formula; symmetry; case; functional; remark; result
Sn₃GeSe₄; Pm, monoclinic; P-for-Se substitution; ML-r²SCAN+rVV10 with HSE06 band edges; further charges may be stable; acceptor ionization energy (-1/0) 0.00 eV
amorphous 42.6Al₂O₃-45SiO₂-12.4Y₂O₃ (mol%); -; -; an ML model of a learned potential; -; density ρ 3.11 g/cm3
As₂SeS₂; P2₁/c, monoclinic; N-for-As substitution, in the growth that favours it most; ML-r²SCAN+rVV10 with HSE06 band edges; further charges may be stable; formation energy (E_F = E_g/2) 2.33 eV
ZrTe₂/ZrS₂ monolayer; -; -; ML-r²SCAN+rVV10 with HSE06 band edges; this method failed a lab check; electron injection barrier 0.27 eV